Calculated results with some random noise added

| formula | symmetry | case | theory | remark | result |
|---|---|---|---|---|---|
| hexagonal La2O3 | P-3m1 | extra, interstitial H atom paired with a H atom at an interstitial site | approximate HSE06 | - | (0/-2) level measured from the valence band maximum 4.03 eV |
| 2H-WSe2 | P63/mmc | single Mo atom replacing W adjacent to the Se monovacancy | approximate HSE06 | - | E(0/-1) − E_VBM 0.39 eV |
| orthorhombic Si2N2O | - | Si vacancy | approximate HSE06 | v_Si(-3) may not be converged; v_Si(-4) may not be converged; v_Si can rearrange into a lower defect | -3/-4 level relative to the VBM 4.42 eV |
| alpha-Al2O3 | R-3c | C_O-Ga_Al complex | approximate HSE06 | C_O–Ga_Al(+4) may not be converged | transition level above valence band (+4/+3) 1.68 eV |
| zircon, ZrSiO4 | - | N occupying one O site and the N_O substitutional defect on neighbouring sites | approximate HSE06 | the host may rearrange around N_O–N_O(+3) | +3/+1 ionization level above the VBM 1.76 eV |
| bixbyite Y2O3 | - | Hf at a site normally held by Y paired with an empty O lattice site at nearest-neighbour distance | approximate HSE06 | - | 0/-1 level, VBM-referenced 5.29 eV |
| wurtzite GaN | - | Ge on Ga's site next to a vacancy of N | approximate HSE06 | - | energy of the +1/0 transition above the valence band top 2.82 eV |
| 2H-MoS2 | P63/mmc | C-on-S substitution with a single W atom replacing Mo as its nearest neighbour | approximate HSE06 | at or just beyond a band edge in HSE06 | transition level above valence band (-1/-2) 1.5 eV |
| zinc-blende GaP | - | gallium vacancy | approximate HSE06 | v_Ga can rearrange into a lower defect | -2/-3 level relative to the VBM 1.03 eV |
| wurtzite AlN | - | Zr substituting for Al next to Ti at a site normally held by Al | approximate HSE06 | - | ε(+1/0) referenced to the valence band edge 4.37 eV |
| 4H-silicon carbide | - | silicon monovacancy neighboring substitutional vanadium on the silicon site | approximate HSE | vanadium_Si–v_Si(+1) can rearrange into a lower defect; vanadium_Si–v_Si(0) can rearrange into a lower defect; vanadium_Si–v_Si can rearrange into a lower defect | E(+/0) - E_VBM 0.63 eV |
| monoclinic ZrO2 | - | Si on Zr's site | approximate HSE06 | - | +1/0 level relative to the VBM 0.39 eV |
| cubic Sc2O3 | Ia-3 | Mg on Sc's site next to a vacancy of Sc | approximate HSE06 | Mg_Sc–v_Sc(-4) may not be converged | ε(-1/-4) above the valence band maximum 2.25 eV |
| tungstenite (WS2) | P63/mmc | Nb on the W site beside substitutional N on the S sublattice | approximate HSE06 | - | energy of the -1/-2 transition above the valence band top 0.9 eV |
| o-HfO2 | Pca21 | Sr on Hf's site next to a vacancy of O | approximate HSE06 | the host may rearrange around Sr_Hf–v_O(+2) | +2/0 level relative to the VBM 0.82 eV |
| zinc-blende CdTe | - | complex of substitutional P on the Te sublattice and P replacing a Te atom | approximate HSE06 | a lower state of P_Te–P_Te(+1) may be missing | ε(+2/+1) above the valence band maximum -0.34 eV |
| C | Fd-3m | substitutional oxygen on the carbon sublattice beside oxygen at a carbon site | approximate HSE06 | - | ε(+1/0) − E_V 2.17 eV |
| silicon | - | Au on the Si site paired with interstitial C | approximate HSE06 | Au_Si–C_i(+1) can rearrange into a lower defect; Au_Si–C_i can rearrange into a lower defect | location of ε(+1/0) above the valence band edge 0.21 eV |
| HfZrO4 | Pc | N_O substitution paired with yttrium at a zirconium site, an ordered alloy | approximate HSE06 | - | thermodynamic +1/0 level above the valence band 1.94 eV |
| rhombohedral LaAlO3 | R-3c | V_Al-H_i complex | approximate HSE06 | at or just beyond a band edge in HSE06 | ε(-2/-4) referenced to the valence band edge 5.03 eV |
| cubic GaAs | - | missing Ga atom | approximate HSE06 | v_Ga can rearrange into a lower defect | transition level above valence band (-2/-3) 0.31 eV |
| β-Si3N4 | - | P_Si substitutional defect and Si on the N sublattice on neighbouring sites | approximate HSE06 | P_Si–Si_N(0) can rearrange into a lower defect; P_Si–Si_N(-1) can rearrange into a lower defect; P_Si–Si_N can rearrange into a lower defect | 0/-1 ionization level above the VBM 2.89 eV |
| anatase TiO2 | I41/amd | nearest-neighbour configuration of an empty O lattice site and the N_O substitutional defect | approximate HSE06 | N_O–v_O(+7) may not be converged; N_O–v_O(+1) is lower with its parts further apart; a level of N_O–v_O may be missing | energy of the +7/+1 transition above the valence band top 2.32 eV |
| zinc-blende SiGe | F-43m | complex of P at a Si site and a Si vacancy, an ordered alloy | approximate HSE06 | P_Si–v_Si(-2) can rearrange into a lower defect; P_Si–v_Si(-3) can rearrange into a lower defect; P_Si–v_Si can rearrange into a lower defect | position of the -2/-3 level above the VBM 0.52 eV |